Task: estimate the ML-r2SCAN+rVV10 with HSE06 band edges result for I41md NbAs(101) on F-43m BeTe(110) (remark: this method failed a lab check).
Answer: electron barrier 1.23 eV

Task: estimate the ML-r2SCAN+rVV10 result for the (010) surface of Ag2ZnGa2S5 (Cm).
Answer: ionization potential 6.00 eV